# ML estimates for materials that may not exist

* CrFe<sub>14</sub>Ga (space group Cmmm), Fe_Cr–Cr_Fe double antisite, charge: 0: ML-r2SCAN meta-GGA close anti-site pair energy -0.23 eV
* Se<sub>2</sub>W (space group P6<sub>3</sub>/mmc), Se_W–W_Se double antisite, charge: 0: ML-r²SCAN+rVV10 close anti-site pair energy 8.62 eV